Within ML-r²SCAN+rVV10, amorphous Ga–Mg–B–Ca–O–N (23.1 at.% Ga, 15.9 at.% Mg, 7.2 at.% B, 5.1 at.% Ca, 13.7 at.% O and 35.1 at.% N) (remark: a learned potential made the glass) is found to have a per-atom formation energy of -1.32 eV per atom.

amorphous GeAsTe (atomic ratio Ge:As:Te = 10:33:57) was studied in ML-r²SCAN+rVV10 (remark: a learned potential made the glass), where its per-atom formation energy equals 0.10 eV per atom.

Within ML-r²SCAN+rVV10, amorphous Zn₂₀.₅Sn₁₀.₉Ga₁₀.₅O₅₈.₁ (remark: a learned potential made the glass) is found to have a per-atom formation energy of -1.74 eV per atom.

Within ML-r²SCAN+rVV10, amorphous Co87Zr13 oxynitride with 6% N (remark: a learned potential made the glass) is found to have a per-atom formation energy of -1.88 eV per atom.

Within ML-r²SCAN+rVV10, amorphous Al₁₇Nb₁₅B₂O₆₆ (remark: a learned potential made the glass) is found to have a per-atom formation energy of -2.98 eV per atom.

amorphous TaNaSb (atomic ratio Ta:Na:Sb = 66:29:5) was studied in ML-r²SCAN+rVV10 (remark: a learned potential made the glass), where its per-atom formation energy equals 0.29 eV per atom.

amorphous CoFeHfB (atomic ratio Co:Fe:Hf:B = 43:16:13:28) was studied in ML-r2SCAN (remark: a learned potential made the glass), where its per-atom formation energy equals -0.14 eV per atom.

Within ML-r²SCAN+rVV10, amorphous Ge61Zn39 oxide (remark: a learned potential made the glass) is found to have a per-atom formation energy of -1.69 eV per atom.